Machine-learning estimates, not calculations

- cubic MgSe(100) covered by cubic ScSb(100): surrogate r²SCAN+rVV10 (remark: this method failed a lab check: work of separation) work of separation 0.36 J m⁻²
- Pna21 ZnSiN2(100) on P-3m1 MgAl2C2(10-11): surrogate r²SCAN+rVV10 work of separation 1.46 J m⁻²
- interface between Pt$_3$Sn(111) and Li-terminated LiAlO$_2$(101): surrogate r²SCAN+rVV10 (remark: this method failed a lab check: a work of adhesion's change between two substrates) work of separation 0.76 J m⁻²
- monoclinic Ga$_2$Se$_3$(010) covered by orthorhombic Sb$_2$S$_3$(100): surrogate r²SCAN+rVV10 work of separation 0.32 J m⁻²
- hexagonal NbSe$_2$(0001) covered by cubic MgPd(111): surrogate r²SCAN+rVV10 work of separation 1.49 J m⁻²
- interface between Sn(100) and Ta$_2$O$_5$(110): surrogate r²SCAN+rVV10 (remark: this method failed a lab check: a work of adhesion's change between two substrates) work of separation 0.6 J m⁻²
- P63/mcm Sc5Ge3(0001) on P63/mmc Ta2AlC(0001): surrogate r²SCAN+rVV10 work of separation 3.76 J m⁻²
- trigonal CaCd$_2$Sb$_2$(0001) covered by rhombohedral NaHoS$_2$(10$\bar{1}$4): surrogate r²SCAN+rVV10 work of separation 0.62 J m⁻²